About these data: all values are estimated by a machine-learned model of the named method and are neither calculated nor measured. Some random noise has been added.

For aluminium diboride-type YB₂ (10-11) covered first with 7.4 atoms of hydrogen per square nanometre and then with RuAl (110) (remark: this method has passed no lab check, and failed one on pairs that react), we find the ML-r2SCAN+rVV10 work of separation (relaxed, with the impurity staying on whichever surface gives the lower energy) to be 2.2 J/m2.
Evaluating the segregation energy (energy change on moving the dopant from inside the semiconductor to its most stable interface site) for a substitutional boron atom at the Ge (001) face beneath a layer of Pt₃Sn (remark: an idealized interface) with ML-DFT-r2SCAN gives -0.35 eV.
Q: What is the ML-DFT-r2SCAN relaxed work of separation (cost per unit area of detaching the film, with the impurity on the more favourable face) for Al (001) on TiSi₂ (111) (C54 type) with boron at an areal density of 3.7 nm^-2 where the two meet (remark: not checked against measurements)? A: 1.8 J/m2.
The ML-DFT-HSE06 data give the binding energy (positive if they attract) (between neutral defects) for O-site C neighboring O-site N in monoclinic HfO2 as 2.09 eV.
Within ML-DFT-HSE06, the binding energy (positive if they attract) (between neutral defects) for Zr substituting for Si paired with a vanadium interstitial in zinc blende Si0.5Ge0.5 (F-43m, #216, chemically ordered alloy) comes to 1.32 eV.
For a system consisting of a vacancy with three P on neighbouring lattice sites in diamond-cubic Ge (Fd-3m) after capturing interstitial ruthenium, the ML-DFT-HSE06 interstitial detachment energy (cost of moving the added interstitial far from the cluster, all species neutral) is 3.9 eV.
The value we adopt for the ML-DFT-HSE06 pair binding energy for neutral defects (positive if bound) of Al_Ge-La_Si in zincblende SiGe (ordered arrangement of the alloy atoms) is 0.97 eV.
For one oxygen atom in an interstitial position at the junction of a-Sc₀.₈Y₀.₂O₁.₅ and Si (001) (remark: an idealized interface; a learned potential made the glass), we find the ML-DFT-r2SCAN dopant segregation energy (best interface site relative to the semiconductor interior, negative if the interface is preferred) to be -1.48 eV.
Turning to the IrSi/SiGe (001) interface with selenium on a host lattice site (remark: an idealized interface), the ML-DFT-r2SCAN dopant segregation energy (positive if the dopant prefers the semiconductor interior to every interface site) amounts to -2.1 eV.
For reference, the ML-DFT-r2SCAN relaxed separation energy per unit area for Sn (100)/antifluorite-type Li₂O (111) with hydrogen impurities at 9.4e14 cm⁻² between film and substrate (remark: not checked against measurements) is about 0.14 J/m2.
